{"formula": "amorphous Al86Hf8Si6 oxide", "xc": "ML-r2SCAN+rVV10", "remark": "a learned potential made the glass", "average bond distance [Å]": 1.83}
{"formula": "a-(SiO₂)₀.₆₀₁(P₂O₅)₀.₂₆₆(Al₂O₃)₀.₁₃₃", "xc": "ML-r2SCAN+rVV10", "remark": "a learned potential made the glass", "average bond distance [Å]": 1.62}
{"formula": "a-Ga₁₄Ge₂₇Se₅₉ (at.%)", "xc": "ML-r2SCAN+rVV10", "remark": "a learned potential made the glass", "average bond distance [Å]": 2.44}
{"formula": "a-Ge₁₇Sb₃Te₁₃Se₆₇ (at.%)", "xc": "ML-r2SCAN+rVV10", "remark": "a learned potential made the glass", "average bond distance [Å]": 2.45}
{"formula": "a-(Al₂O₃)₀.₃₆₁(SrO)₀.₃₂₇(HfO₂)₀.₃₁₃", "xc": "ML-r2SCAN+rVV10", "remark": "a learned potential made the glass", "average bond distance [Å]": 2.12}
{"formula": "a-Ta₈₀H₂₀ (at.%, 2.646 g/cm3)", "xc": "ML-r2SCAN+rVV10", "remark": "a learned potential made the glass", "average bond distance [Å]": 2.37}
{"formula": "amorphous W₄₈Hf₄₄Ni₈ alloy (at.%)", "xc": "ML-r²SCAN", "remark": "a learned potential made the glass", "average bond distance [Å]": 2.97}
{"formula": "a-Zr₀.₇₅Ba₀.₂₅O₀.₆₁₈N₀.₇₅₅", "xc": "ML-r2SCAN+rVV10", "remark": "a learned potential made the glass", "average bond distance [Å]": 2.34}
{"formula": "a-Hf₀.₆₉Al₀.₂Zr₀.₁₁O₀.₇₆N₀.₇₆", "xc": "ML-r2SCAN+rVV10", "remark": "a learned potential made the glass", "average bond distance [Å]": 2.10}
{"formula": "amorphous Ca67Zr18Cu15", "xc": "ML-r²SCAN", "remark": "a learned potential made the glass", "average bond distance [Å]": 3.53}
{"formula": "amorphous In75S13Ga12 oxide", "xc": "ML-r2SCAN+rVV10", "remark": "a learned potential made the glass", "average bond distance [Å]": 2.07}
{"formula": "amorphous Fe₇₉Y₆B₁₅ alloy (at.%)", "xc": "ML-r²SCAN", "remark": "a learned potential made the glass", "average bond distance [Å]": 2.56}